Estimated by a model fitted to DFT

Q: What does surrogate r2SCAN+rVV10 give for a film of γ-Mg$_2$GeO$_4$(111) on rhombohedral RbTmO$_2$(0001)?
A: The work of interfacial separation is 0.71 J m-2.

Q: What does surrogate r2SCAN+rVV10 give for a film of hexagonal Pm(0001) on rhombohedral Bi$_2$Te$_3$(0001) (remark: this method failed a lab check: work of separation)?
A: The work of interfacial separation is 1.89 J m-2.

Q: What does surrogate r2SCAN+rVV10 give for a film of hexagonal Cd(10-11) on β-Li$_3$Sb(111) (remark: this method failed a lab check: work of separation)?
A: The work of interfacial separation is 0.83 J m-2.

Q: What does surrogate r2SCAN+rVV10 give for a film of pyrite-type PdSb$_2$(110) on trigonal PtSe$_2$(0001)?
A: The work of interfacial separation is 0.7 J m-2.

Q: What does surrogate r2SCAN+rVV10 give for a film of hexagonal SrPd$_5$(0001) on hexagonal Hf(0001)?
A: The work of interfacial separation is 5.29 J m-2.

Task: estimate the surrogate r2SCAN+rVV10 result for a film of D0a Cu$_3$Al(100) on orthorhombic InI(001) (remark: this method failed a lab check: work of separation).
Answer: work of interfacial separation 0.75 J m-2

Q: What does surrogate r2SCAN+rVV10 give for a film of CsCl-type YbPd(111) on C54 RuAl$_2$(001) (remark: this method failed a lab check: work of separation)?
A: The work of interfacial separation is 3.13 J m-2.

Q: What does surrogate r2SCAN+rVV10 give for P4/mmm NbRu(101) on Pnma Pt2Ge3(100)?
A: The work of interfacial separation is 3.56 J m-2.

Q: What does surrogate r2SCAN+rVV10 give for a film of α-Ta(100) on cubic CoSi$_2$(111)?
A: The work of interfacial separation is 4.47 J m-2.

Q: What does surrogate r2SCAN+rVV10 give for a film of CsCl-type ErMg(111) on CrB-type NiB(010)?
A: The work of interfacial separation is 3.02 J m-2.

Task: estimate the surrogate r2SCAN+rVV10 result for a film of trigonal Ti$_3$O(0001) on cubic HfRu(110).
Answer: work of interfacial separation 4.51 J m-2

Task: estimate the surrogate r2SCAN+rVV10 result for a film of cubic Ca(100) on rhombohedral RbDyS$_2$(10-11) (remark: this method failed a lab check: work of separation).
Answer: work of interfacial separation 1.01 J m-2

Q: What does surrogate r2SCAN+rVV10 give for a film of cubic YIr$_2$(111) on hexagonal Zr$_3$Al$_3$C$_5$(0001)?
A: The work of interfacial separation is 3.07 J m-2.

Q: What does surrogate r2SCAN+rVV10 give for P4/mmm MnGa(001) on Fm-3m ThN(111)?
A: The work of interfacial separation is 3.17 J m-2.

Q: What does surrogate r2SCAN+rVV10 give for a film of fcc Cu(100) on orthorhombic Nb$_5$B$_6$(010)?
A: The work of interfacial separation is 3.65 J m-2.

Task: estimate the surrogate r2SCAN+rVV10 result for P42/mnm CrO2(101) on Fm-3m Co2MnAl(111).
Answer: work of interfacial separation 3.55 J m-2